The numbers that follow are not calculations or measurements: all are machine-learned estimates of what the specified method would give. Some random noise has been added.

[ML-predicted HSE06] The binding energy (drop in energy from two distant neutral defects to one neutral pair) for substitutional Pt on the Mo site and one W atom adsorbed on the sheet in adjacent positions in the monolayer MoSe2 lattice is about 2.6 eV.
The entry for Bi occupying one W site directly beside an interstitial Fe atom in bulk 2H-WSe2 records the ML-predicted HSE06 neutral-pair binding energy as about 1.6 eV.
This section concerns the 1NN complex of one vanadium atom in an interstitial position with Sb on the O sublattice in litharge-type SnO, whose binding energy (separated minus paired, all defects neutral) in ML-predicted HSE06 is 0.9 eV.
Our ML-predicted HSE06 estimate of the defect-pair binding energy for an interstitial Pt atom and one Na atom in an interstitial position side by side in LaAlO3 (R-3c) (remark: all defects neutral) is about 1.8 eV.
Question: For a complex of Si at a site normally held by O and a single Mo atom replacing Y at nearest-neighbour separation in bixbyite Y2O3, what is the defect binding energy (pair and separate parts all uncharged, positive means bound) in ML-predicted HSE06? Answer: about 1.8 eV.
For a single Co interstitial trapped at a single Ga vacancy in InGaAs2, the binding energy (cost of moving the two defects far apart, all species neutral) at the ML-predicted HSE06 level of theory is 2.98 eV.
